Neural-network predictions for possibly hypothetical materials.

With ML-r2SCAN+rVV10 with HSE06 band edges, we obtain for Al(111) on Bi2O3(−101) (bismite structure) an electron injection barrier of 1.08 eV.
With ML-r2SCAN+rVV10 with HSE06 band edges, we obtain for the In(101)/Sn-terminated CaSnO3(010) interface an electron injection barrier of 1.01 eV.
Calculations on the Cu(111)/SrMoO4(001) interface with ML-r2SCAN+rVV10 with HSE06 band edges yield an electron injection barrier of 0.94 eV.
With ML-r2SCAN+rVV10 with HSE06 band edges, we obtain for the Ta(110)/MgSiN2(010) interface an electron injection barrier of 2.47 eV.
With ML-r2SCAN+rVV10 with HSE06 band edges, we obtain for the Cd(0001)/BaO-terminated BaSnO3(001) interface an electron injection barrier of -0.14 eV.
Calculations on the Rh(111)/Ta2O5(100) interface with ML-r2SCAN+rVV10 with HSE06 band edges yield an electron injection barrier of 1.21 eV.
With ML-r2SCAN+rVV10 with HSE06 band edges, we obtain for the Ni(001)/LiTaO3(10−10) interface an electron injection barrier of 1.47 eV.
Calculations on the V(110)/B2O3(01−11) interface with ML-r2SCAN+rVV10 with HSE06 band edges yield an electron injection barrier of 3.23 eV.
Calculations on the Mg(0001)/SrO(001) interface with ML-r2SCAN+rVV10 with HSE06 band edges yield an electron injection barrier of 1.41 eV.
With ML-r2SCAN+rVV10 with HSE06 band edges, we obtain for CuZn(110) on CaMoO4(001) (scheelite structure) an electron injection barrier of 0.60 eV.
With ML-r2SCAN+rVV10 with HSE06 band edges, we obtain for Au(111) on Nb2O5(100) (B-type pentoxide structure) an electron injection barrier of 0.48 eV.
With ML-r2SCAN+rVV10 with HSE06 band edges, we obtain for the Ni(111)/LiCl(001) interface an electron injection barrier of 3.82 eV.